Estimated by a model fitted to DFT

{"formula": "zinc-blende CdTe", "sg": "F-43m", "case": "Cu on Cd's site next to P on Te's site", "xc": "estimated HSE", "pair binding energy (positive means attraction) for Cu_{Cd}′ + P_{Te}^{•} ⇌ (Cu_{Cd}–P_{Te})^{×} [eV]": 0.5}